Estimated by a model fitted to DFT

Task: estimate the ML-predicted r2SCAN+rVV10 result for the monoclinic TiO (001)/tetragonal FePt (001) interface.
Answer: work of separation (WoS) 3.4 J m⁻²

Q: What does ML-predicted r2SCAN+rVV10 give for Cmcm ZrSi(001) on P42/mnm TiO2(101) (remark: this method failed a lab check: work of separation)?
A: The work of separation (WoS) is 1.88 J m⁻².

Task: estimate the ML-predicted r2SCAN+rVV10 result for Pm-3m FeRh(110) on I-4 Ni3P(110).
Answer: work of separation (WoS) 3.46 J m⁻²

Task: estimate the ML-predicted r2SCAN+rVV10 result for the cubic Cu (110)/tetragonal Gd₂BiO₂ (103) interface.
Answer: work of separation (WoS) 1.53 J m⁻²